A neutral P vacancy (V_P) in AsIn6P5 (P3m1) (μ_P at the P-rich limit) was studied in ML-r2SCAN+rVV10, where its defect formation energy equals 2.9 eV.
A neutral P vacancy (V_P) in MnNiP (P-62m) (μ_P at the P-rich limit) was studied in ML-r²SCAN, where its defect formation energy equals 2.1 eV.
Within ML-r2SCAN+U, a neutral O vacancy in BaLaCrO4 (I4mm) (O-rich) is found to have a defect formation energy of 5.6 eV.
Within ML-r²SCAN, a neutral S vacancy (V_S) in CoPd2S4 (Imma) (μ_S at the S-rich limit) is found to have a defect formation energy of 1.8 eV.